Estimated by a model fitted to DFT

The nearest-neighbour configuration of In at an interstitial site and one Lu atom in place of a host Zn atom in InGaZnO4 in P2/m (an ordered alloy) was studied in estimated HSE06, where its binding energy at E_F = mid-gap equals -0.93 eV.

Within ML-HSE06, a missing sulfur atom next to an extra, interstitial fluorine atom in 2H-WS2 in P63/mmc is found to have a binding energy of the complex formed via v_S(0) + F_i(-1) → v_S–F_i(-1) of 0.78 eV.

Substitutional Pd on the Si site immediately neighbouring one Sn atom in place of a host Si atom in Si-I was studied in surrogate HSE06, where its binding energy (Fermi level at mid-gap) equals 0.24 eV.

N at an interstitial site in the first coordination shell of interstitial Na in monoclinic HfO2 was studied in ML-estimated HSE06, where its complex binding energy, N_i(+1) + Na_i(+1) → N_i–Na_i(+2) equals 0.02 eV.

Within ML-estimated HSE06, Ba substituting for In paired with substitutional Li on the In sublattice in c-In2O3 is found to have a binding energy (positive if they attract) (between neutral defects) of 1.98 eV.

Within surrogate HSE06, Sn at a site normally held by Al next to La on the Al sublattice in wurtzite AlN is found to have a binding energy at E_F = mid-gap of 0.05 eV.

Boron on the silicon site paired with tellurium on the oxygen site in HfSiO4 in I41/amd was studied in surrogate HSE06, where its binding energy (positive if they attract) (between neutral defects) equals 2.75 eV.

Within ML-HSE06, Ge on Sn's site next to interstitial F in rutile SnO2 is found to have a binding energy (positive if they attract) (between neutral defects) of 0.28 eV.

The first-neighbour pair formed by substitutional Mo on the In site and the Ta-on-In substitution in zinc-blende InP was studied in estimated HSE06, where its charge-neutral pair binding energy equals 0.47 eV.

The Sb_Sr-V_Sr pair in antiferrodistortive SrTiO3 was studied in ML-predicted HSE06, where its binding energy for Sb_Sr(-1) + v_Sr(-2) → Sb_Sr–v_Sr(-3) equals -0.03 eV.

Within surrogate HSE06, the La_Ti-Y_Ti complex in anatase TiO2 in I41/amd is found to have a binding energy associated with La_Ti(+1) + Y_Ti(+1) → La_Ti–Y_Ti(+2) of 0.23 eV.

Within ML-HSE06, a single C atom replacing As directly beside La on the B sublattice in cubic BAs in F-43m is found to have a complex binding energy, C_As(-1) + La_B(0) → C_As–La_B(-1) of 0.93 eV.